Machine-learning estimates, not calculations

Task: estimate the ML-estimated HSE06 result for a hydrogen interstitial paired with interstitial potassium in sapphire (Al2O3).
Answer: binding energy of the complex formed via H_i(+1) + K_i(+1) → H_i–K_i(+2) -0.1 eV